Estimates, from a fitted model

At room temperature, Sc0.86Mo0.14 has an ML-estimated elastic stiffness constant C44 of 28 GPa.